The (101) surface of AlC3N5 in Pmmn (from the bulk band edges) was studied in ML-HSE06, where its ionisation energy equals 7.49 eV.